Machine-learning estimates, not calculations

Within ML-predicted HSE06, an extra Co atom between lattice sites next to N substituting for O in ferroelectric orthorhombic HfO2 (remark: shallow levels aren't counted) is found to have a E(+4/+2) − E_VBM of 1.22 eV.